Output of a DFT surrogate (not simulated directly)

When C4H6O3S2 (P2_1/c) is calculated with ML-r²SCAN+rVV10, the valence-band hole effective mass is 6 m₀.
When the strontium palladium oxide SrPdO3 (R-3c) is calculated with ML-r2SCAN, the valence-band hole effective mass is 1.8 m₀.
When Mn5Si3O12 (I41/a) is calculated with ML-r²SCAN+U, the valence-band hole effective mass is 17 m₀.
We ran ML-r²SCAN+rVV10 on the rubidium yttrium lanthanum sulfide Rb4YLa3S8 (R-3m) and found that its valence-band hole effective mass is 1.4 m₀.
We ran ML-r2SCAN on the strontium platinum selenide SrPtSe3 (Pnma) and found that its valence-band hole effective mass is 0.8 m₀.
When HgC4F6 (P-1) is calculated with ML-r2SCAN, the valence-band hole effective mass is 3.2 m₀.
We ran ML-r²SCAN+rVV10 on C11H8Cl2Al2OZn (C2/c) and found that its valence-band hole effective mass is 7 m₀.
We ran ML-r²SCAN+rVV10 on the rubidium thallium ruthenium oxide Rb2Tl2RuO4 (C2/m) and found that its valence-band hole effective mass is 7 m₀.
When KBa2BiO5 (Immm) is calculated with ML-r2SCAN, the valence-band hole effective mass is 4 m₀.
We ran ML-r2SCAN on La3MnGaS7 (P63) and found that its valence-band hole effective mass is 3 m₀.
We ran ML-r²SCAN+rVV10 on the tin vanadium iodide SnV2I6 (Ama2) and found that its valence-band hole effective mass is 4 m₀.
When the rubidium gold oxide Rb2AuO2 (I4/mmm) is calculated with ML-r²SCAN+rVV10, the valence-band hole effective mass is 6 m₀.
When CdBr2·2H2O (C2/m) is calculated with ML-r²SCAN+rVV10, the valence-band hole effective mass is 1.5 m₀.
We ran an ML model of a calculation of effective masses (r²SCAN on HSE06's structure, without spin-orbit coupling) on Na2GaAsO2N2 (Pmn21) and found that its mean hole effective mass mh* is 2.6 m₀.
When ordered In0.125Ga0.875As (Cm) is calculated with ML-r2SCAN, the valence-band hole effective mass is 0.4 m₀.
We ran ML-r²SCAN+U on ZnCuWO4 (Imma) and found that its valence-band hole effective mass is 2.8 m₀.